Rough figures, taken from calculations and perturbed at random

{"formula": "monoclinic HfO2", "sg": "P21/c", "case": "S on O's site next to interstitial N", "xc": "approximate HSE", "remark": "S_O–N_i(+6) may not be converged; S_O–N_i(+5) can rearrange into a lower defect; S_O–N_i(+5) may not be converged; S_O–N_i can rearrange into a lower defect; a level of S_O–N_i may be missing", "(5+/6+) transition level above the valence band [eV]": 0.78}
{"formula": "4H-SiC", "case": "interstitial F next to interstitial F", "xc": "approximate HSE", "(2-/0) transition level above the valence band [eV]": 1.96}
{"formula": "HfZrO4", "sg": "Pc", "case": "Al on Hf's site next to Mg on Hf's site, an ordered alloy", "xc": "approximate HSE", "remark": "the host may rearrange around Al_Hf–Mg_Hf(0); the host may rearrange around Al_Hf–Mg_Hf(-1)", "(-/0) acceptor level above the valence band [eV]": 1.19}
{"formula": "α-Al2O3", "sg": "R-3c", "case": "O vacancy next to a Ca-for-Al substitution", "xc": "approximate HSE", "remark": "at or just beyond a band edge in HSE06", "(2-/-) double acceptor level above the valence band [eV]": 8.32}
{"formula": "c-Si", "case": "substitutional Au impurity next to a substitutional Al impurity", "xc": "approximate HSE", "(0/+) donor level above the valence band [eV]": -0.12}